Estimated by a model fitted to DFT

{"formula": "interface between Ag(001) and PdSi(011) (MnP structure)", "xc": "ML-predicted r²SCAN+rVV10", "remark": "this method has passed no lab check, and failed one on pairs that react", "work of separation (WoS) [J/m^2]": 2.19}